1. Sc6Al2O (Fm-3m, No. 225): ML-r2SCAN mean linear CTE at 300 K 11.1 ×10⁻⁶ K⁻¹
2. NiH18C14Cl2O12 (Aea2, No. 41): ML-r2SCAN, quasi-harmonic to first order mean linear thermal expansion coefficient at 300 K from r2SCAN 17.5 ×10⁻⁶ K⁻¹
3. SrSn3Nb8O24 (C2): ML-r2SCAN, quasi-harmonic to first order mean linear thermal expansion coefficient at 300 K from r2SCAN 6.2 ×10⁻⁶ K⁻¹
4. NdNiBN (P4/nmm, No. 129): ML-r2SCAN mean linear CTE at 300 K 9.0 ×10⁻⁶ K⁻¹
5. FeBeB (Pnma, No. 62): ML-r2SCAN, quasi-harmonic to first order mean linear thermal expansion coefficient at 300 K from r2SCAN 7.8 ×10⁻⁶ K⁻¹
6. LaNaO2 (P63/mmc, No. 194): ML-r2SCAN, quasi-harmonic to first order mean linear thermal expansion coefficient at 300 K from r2SCAN 15.5 ×10⁻⁶ K⁻¹
7. C21H19P (P1, No. 1): ML-r2SCAN+rVV10, quasi-harmonic to first order mean linear thermal expansion coefficient at 300 K from r2SCAN 24.3 ×10⁻⁶ K⁻¹
8. Y3Zn5 (C222, No. 21): ML-r2SCAN, quasi-harmonic to first order mean linear thermal expansion coefficient at 300 K from r2SCAN 15.4 ×10⁻⁶ K⁻¹